Machine-learning estimates, not calculations

With ML-estimated r2SCAN+rVV10, we obtain for titanium disilicide (010) [Fddd] on Nb4N5(100) a work of separation of 2.37 J/m².
With ML-estimated r2SCAN+rVV10, we obtain for the gold(001)/Ti-terminated Ti2GaC(0001) interface (remark: this method has passed no lab check, and failed one on pairs that react) a work of separation of 4.53 J/m².
Calculations on tin(101) on magnesium fluoride (100) with ML-estimated r2SCAN+rVV10 (remark: this method failed a lab check: work of separation) yield a work of separation of 0.26 J/m².
Calculations on ceria(110) on lead telluride (100) with ML-estimated r2SCAN+rVV10 yield a work of separation of 0.6 J/m².